Surrogate-model predictions

ML-estimated HSE06 predicts that the C–Ga complex (C_As–Ga_Al) in zinc-blende AlAs (space group F4̄3m) has a pairing energy for neutral pair from neutral constituents (positive = bound) of -0.02 eV.
ML-predicted HSE06 predicts that the Sn–Y complex (Sn_Si–Y_Si) in α-quartz SiO₂ (space group P3₂21) has a pairing energy for Fermi energy at the valence band edge (positive = bound) of 0.33 eV.
surrogate HSE06 predicts that the As–Ta complex (As_Ge–Ta_Ge) in diamond-cubic Ge (space group Fd3̄m) (remark: shallow levels aren't counted) has a transition level ε(+2/0) measured from the VBM of 0.45 eV.
ML-predicted HSE06 gives the vacancy–Cl complex (V_O–Clᵢ) in bromellite (BeO) a pairing energy for Fermi energy at mid-gap (positive = bound) of 3.46 eV.
estimated HSE06 gives Mo on Ga's site next to N on O's site in β-Ga2O3 (space group C2/m) a pairing energy for neutral pair from neutral constituents (positive = bound) of 1.5 eV.
ML-HSE06 predicts that the Be–Co complex (Be_C–Coᵢ) in C (space group Fd3̄m) has a pairing energy for Fermi energy at the valence band edge (positive = bound) of 2.5 eV.
surrogate HSE06 predicts that the Sn–Sn complex (Sn_Mo–Sn_Mo) in 2H-MoS₂ (remark: shallow levels aren't counted) has a transition level ε(0/-1) measured from the VBM of 0.09 eV.
surrogate HSE06 predicts that the F–Fe complex (Fᵢ–Feᵢ) in diamond cubic Si has a pairing energy for (Fᵢ–Feᵢ)⁰ formed from Fᵢ⁻¹ + Feᵢ⁺¹ (positive = bound) of 1 eV.
surrogate HSE06 gives a vacancy of Ga next to interstitial Co in wurtzite GaN (space group P63mc) (remark: shallow levels aren't counted) a transition level ε(+2/+1) measured from the VBM of 0.97 eV.
ML-predicted HSE06 gives the Cr–C complex (Cr_Si–Cᵢ) in 4H-SiC (space group P6₃mc) a pairing energy for Fermi energy at the valence band edge (positive = bound) of 0.83 eV.
ML-estimated HSE06 predicts that the Al–As complex (Al_Si–As_Si) in beta-Si₃N₄ (space group P6₃/m) (remark: shallow levels aren't counted) has a transition level ε(-2/-4) measured from the VBM of 5.72 eV.
ML-estimated HSE06 predicts that the Al–In complex (Al_Hf–In_Hf) in HfO₂ (space group Pca2₁) (remark: shallow levels aren't counted) has a transition level ε(+1/0) measured from the VBM of 0.48 eV.
estimated HSE06 gives the Sc–Sn complex (Sc_Zr–Sn_Zr) in monoclinic ZrO₂ (space group P2₁/c) a pairing energy for neutral pair from neutral constituents (positive = bound) of 0.13 eV.
ML-estimated HSE06 gives the C–H complex (C_S–Hᵢ) in sphalerite (ZnS) (remark: shallow levels aren't counted) a transition level ε(+1/0) measured from the VBM of 0.4 eV.
surrogate HSE06 predicts that Ca on Sr's site next to La on Ti's site in tetragonal SrTiO3 (space group I4/mcm) has a pairing energy for (Ca_Sr–La_Ti)⁺¹ formed from Ca_Sr⁰ + La_Ti⁺¹ (positive = bound) of 0.13 eV.
ML-estimated HSE06 predicts that Ca on La's site next to Cu on La's site in hexagonal La2O3 (space group P-3m1) (remark: shallow levels aren't counted) has a transition level ε(-2/-3) measured from the VBM of 2.03 eV.
ML-HSE06 gives Fe on Mg's site next to a vacancy of O in MgO (space group Fm-3m) (remark: shallow levels aren't counted) a transition level ε(+1/0) measured from the VBM of 3.69 eV.
ML-predicted HSE06 gives Ge on Zr's site next to La on Hf's site in HfZrO4 (space group Pc) (an ordered alloy) a pairing energy for (Ge_Zr–La_Hf)⁻¹ formed from Ge_Zr⁰ + La_Hf⁻¹ (positive = bound) of 0.42 eV.
estimated HSE06 predicts that the Mo–Ti complex (Mo_Ge–Ti_Ge) in argutite (GeO₂) has a pairing energy for neutral pair from neutral constituents (positive = bound) of 0.17 eV.
ML-HSE06 predicts that the Te–Co complex (Te_O–Coᵢ) in zircon-type ZrSiO₄ (remark: shallow levels aren't counted) has a transition level ε(+1/0) measured down from the CBM of 1.25 eV.
ML-predicted r2SCAN gives P-vacancy-assisted migration of P-site N in GaP (space group F4̄3m) (zinc-blende, q = +1) a migration barrier of 2.78 eV.
surrogate HSE06 gives the W–F complex (W_Si–Fᵢ) in Si₂N₂O (space group Cmc2₁) a pairing energy for neutral pair from neutral constituents (positive = bound) of 3.51 eV.
estimated HSE06 predicts that Ge on Al's site next to interstitial Cu in α-Al2O3 (space group R-3c) has a pairing energy for (Ge_Al–Cuᵢ)⁻² formed from Ge_Al⁻¹ + Cuᵢ⁻¹ (positive = bound) of 1.55 eV.
ML-r2SCAN predicts that interstitial Be (Beᵢ) diffusion in GaSb (space group F4̄3m) (zinc-blende, q = +2) has a migration barrier of 0.53 eV.
ML-estimated r2SCAN gives N-vacancy-assisted migration of N-site S in AlN (space group P6₃mc) (wurtzite, q = -2) a migration barrier of 5.08 eV.
ML-estimated HSE06 predicts that the As–vacancy complex (As_S–V_S) in 2H-WS₂ has a pairing energy for Fermi energy at mid-gap (positive = bound) of 0.13 eV.
ML-HSE06 predicts that the Mg–vacancy complex (Mg_Sn–V_O) in cassiterite (SnO₂) has a pairing energy for neutral pair from neutral constituents (positive = bound) of 5.06 eV.
ML-estimated HSE06 predicts that Ag on Cd's site next to S on Te's site in zinc-blende CdTe (space group F-43m) (remark: shallow levels aren't counted) has a transition level ε(0/-1) measured from the VBM of 0.15 eV.
ML-predicted r2SCAN predicts that Cr migration by the interstitial mechanism in WSe2 (space group P63/mmc) (bulk 2H, charge +1) has a migration barrier of 0.87 eV.
estimated HSE06 predicts that the Ga–Re complex (Ga_B–Re_B) in zinc-blende BN has a pairing energy for (Ga_B–Re_B)⁺¹ formed from Ga_B⁰ + Re_B⁺¹ (positive = bound) of 0.2 eV.
surrogate HSE06 predicts that B on Ga's site next to Hf on Ga's site in zinc-blende GaAs (space group F-43m) has a pairing energy for (B_Ga–Hf_Ga)⁺¹ formed from B_Ga⁰ + Hf_Ga⁺¹ (positive = bound) of 0.03 eV.
ML-HSE06 gives Sn migration by the interstitial mechanism in ZnSe (space group F-43m) (zinc-blende, charge 0) a migration barrier of 0.72 eV.